Machine-learning estimates, not calculations

| Compound | Method | Remark | Result |
|---|---|---|---|
| Pm-3m ScRh3 (100) on top of Cmc2_1 K2Se3 (110) | estimated r2SCAN+rVV10 | this method failed a lab check: work of separation | separation work 2.05 J m-2 |
| Al3Sc(111) on Si2N2O(010) (sinoite structure) | estimated r2SCAN+rVV10 | this method failed its lab check | ideal work of separation (W_sep) 2.08 J m-2 |
| I4_1/amd Mo2N (001) on top of Immm Na2PtO2 (001) | estimated r2SCAN+rVV10 | this method failed a lab check: work of separation | separation work 1.23 J m-2 |
| C2/m CoGe (110) on top of P6/mmm ScB2 (11-20) | estimated r2SCAN+rVV10 | - | separation work 3.85 J m-2 |
| Fd-3m LaPt2 (110) on top of F-43m GaP (110) | estimated r2SCAN+rVV10 | this method failed a lab check: work of separation | separation work 2.11 J m-2 |
| Ibam SiS2(010) on I-4 Cu2ZnSnS4(100) | estimated r2SCAN+rVV10 | - | separation work 0.17 J m-2 |
| Pm-3m LuMg (111) on top of Fm-3m ZrB12 (111) | estimated r2SCAN+rVV10 | - | separation work 5.04 J m-2 |
| P3_221 SiO2 (01-11) on top of P-4m2 Si3Ge (112) [diamond structure (110)] | estimated r2SCAN+rVV10 | - | separation work 1.89 J m-2 |
| Fm-3m Co2MnGa (111) on top of P6_3/mmc Mg (10-10) | estimated r2SCAN+rVV10 | - | separation work 2.97 J m-2 |
| Ca(001) on BaWO4(001) (scheelite structure) | estimated r2SCAN+rVV10 | this method failed a lab check: a work of adhesion's change between two substrates | ideal work of separation (W_sep) 0.83 J m-2 |
| R-3m Sb (0001) on top of Cmcm ZrSi2 (021) | estimated r2SCAN+rVV10 | - | separation work 0.8 J m-2 |
| Cmcm Pd3S(001) on I-42d CuInSe2(101) | estimated r2SCAN+rVV10 | this method failed a lab check: work of separation | separation work 1.57 J m-2 |
| Ti-terminated Ti2SnC (0001)–CuZn (110) interface | estimated r2SCAN+rVV10 | this method has passed no lab check, and failed one on pairs that react | ideal work of separation (W_sep) 3.8 J m-2 |
| P6_3/mmc InGaO3 (11-20) on top of I-42d CdSnP2 (100) | estimated r2SCAN+rVV10 | - | separation work 1.11 J m-2 |
| Cmcm CaAg (001) on top of P2_13 RhSi (110) | estimated r2SCAN+rVV10 | - | separation work 2.13 J m-2 |
| Pbcn V2C(110) on P4/mmm PdHg(101) | estimated r2SCAN+rVV10 | - | separation work 3.34 J m-2 |
| Ta2C (01−12)–Au (111) interface | estimated r2SCAN+rVV10 | this method has passed no lab check, and failed one on pairs that react | ideal work of separation (W_sep) 3.4 J m-2 |
| P6/mmm BaAg5(11-21) on P4/nmm HfSiS(001) | estimated r2SCAN+rVV10 | - | separation work 0.77 J m-2 |
| P6_3/mmc Ru (0001) on top of Fm-3m Ir (111) | estimated r2SCAN+rVV10 | - | separation work 6.3 J m-2 |
| P6_3/mmc Mg (0001) on top of R-3m Bi4Se3 (0001) | estimated r2SCAN+rVV10 | - | separation work 0.56 J m-2 |
| Pnma Ni2Ge(001) on P43212 ZnP2(001) | estimated r2SCAN+rVV10 | this method failed a lab check: work of separation | separation work 2.16 J m-2 |
| R-3m PtCoO2 (01-12) on top of Cmce CoGe2 (110) | estimated r2SCAN+rVV10 | - | separation work 2.25 J m-2 |
| R-3 CrBr3(0001) on F-43m CdSe(110) | estimated r2SCAN+rVV10 | - | separation work 0.2 J m-2 |
| Pnma MoGe2 (001) on top of Fm-3m BaF2 (110) | estimated r2SCAN+rVV10 | this method failed a lab check: work of separation | separation work 0.68 J m-2 |